Source of all values: a machine-learned model estimating the named method's output, not calculations or measurements. Some random noise has been added.

The value we adopt for the ML-HSE06 pairwise binding energy of the 1NN complex of a single H interstitial with Ge substituting for Zn in ZnS (F-43m) (remark: all defects neutral) is about 2.50 eV.
Result for Fe at a site normally held by Zn and the Cl_Se substitutional defect side by side in zinc-blende ZnSe, ML-HSE06 level, neutral complex binding energy: about 0.9 eV.
Turning to the Ni interstitial and the Ge_Ga substitutional defect side by side in β-Ga2O3, the ML-HSE06 binding energy (energy released when two neutral defects form a neutral pair) amounts to about 0.3 eV.
Estimated neutral-pair binding energy (positive when the pair is more stable than its separate neutral parts) for the Sc_i defect adjacent to Cl on the O sublattice in α-Al2O3 (ML-HSE06): -1.5 eV.
According to ML-HSE06, the association energy (energy released on pairing, with all species neutral) for the nearest-neighbour pair of H occupying one N site and an extra O atom between lattice sites in wurtzite AlN equals 4.72 eV.
For Cr occupying one Mo site and a single Cr adatom side by side in monolayer MoSe2, ML-HSE06 gives the defect binding energy (pair and separate parts all uncharged, positive means bound) as about 1.9 eV.
Note that the ML-HSE06 binding energy (drop in energy from two distant neutral defects to one neutral pair) for a complex of substitutional Hf on the Mg site and Ni on the Mg sublattice at nearest-neighbour separation in rock-salt MgO is 2.4 eV.
